Learned estimates of DFT results for materials that may not exist (not first-principles results):

Within ML-r2SCAN+D3, melt-quenched amorphous S0.54Se0.46 (remark: a learned potential made the glass) is found to have a formation energy E_f of 0.1 eV/atom.
melt-quenched amorphous Y0.48Si0.4Al0.12Ox was studied in ML-r²SCAN (remark: a learned potential made the glass), where its formation energy E_f equals -3.4 eV/atom.
Within ML-r²SCAN, melt-quenched amorphous Si0.47La0.45Mg0.08Ox (remark: a learned potential made the glass) is found to have a formation energy E_f of -3.3 eV/atom.
melt-quenched amorphous silicon yttrium aluminum oxynitride (Si0.82Y0.14Al0.04O1.036N0.583) was studied in ML-r²SCAN (remark: a learned potential made the glass), where its formation energy E_f equals -2.3 eV/atom.